To the reader: each result here is what a machine-learned model estimates the named functional would give, not a calculation or measurement. Some random noise has been added.

If ML-predicted DFT-HSE06 is used for the La-Pt pair (La_Sr–Pt_Ti) in tetragonal strontium titanium trioxide, the resulting E_b (positive if bound) for neutral defects is 2.7 eV.
Method: ML-predicted DFT-HSE06; property: complex binding energy for neutral pair from neutral constituents (positive means attraction); structure: the (Sb_Si + N_O) complex in quartz (silicon dioxide) (P3221, No. 154); value: 5.5 eV.
The predicted pair binding energy (energy released on pairing) for neutral defects for the Sb–Si complex (Sb_Al–Si_Al) in θ-Al2O3 (C2/m, No. 12), using ML-predicted DFT-HSE06, is 1.1 eV.
For the binding energy (positive if they attract) (between neutral defects) of the Sb_Te–Sn_Zn complex in zinc telluride ZnTe, ML-predicted DFT-HSE06 yields 2.2 eV.
For a pair made of a phosphorus atom occupying an oxygen lattice site and a sodium interstitial defect in rutile (titania), the ML-predicted DFT-HSE06 binding energy (positive if they attract) (between neutral defects) is about 1.5 eV.
What does ML-predicted DFT-HSE06 give for the binding energy (neutral pair from neutral constituents, energy released on pairing) of Ni(Zn)–Ga(Zn) in cubic zinc(II) sulfide? 1.3 eV.
Estimated complex binding energy (neutral pair from neutral constituents, positive = bound) for a Re_Si-Fe_Si pair in quartz (SiO2) (No. 154) (ML-predicted DFT-HSE06): about 2.76 eV.
For the association energy (neutral defects, energy cost of separating the pair) of the Hf–S complex (Hf_{i}–S_{C}) in 4H-SiC, ML-predicted DFT-HSE06 yields -0.1 eV.
ML-predicted DFT-HSE06 pairing energy for neutral defects (positive means attraction) for a pair made of a copper-on-zirconium substitution and a vanadium-on-zirconium substitution in baddeleyite (ZrO$_2$): about 4.56 eV.
In ML-predicted DFT-HSE06, the pairing energy (neutral pair from neutral constituents, isolated defects minus complex) associated with the complex formed by Nb incorporated on the Ga sublattice and the Fe interstitial (Nb<sub>Ga</sub>–Fe<sub>i</sub>) in zinc blende gallium(III) phosphide is 1.6 eV.
For C occupying one Se site with the Ca-on-W substitution as its nearest neighbour in monolayer WSe<sub>2</sub>, we find the ML-predicted DFT-HSE06 binding energy (neutral pair relative to its separate neutral parts, positive if bound) to be 0.6 eV.
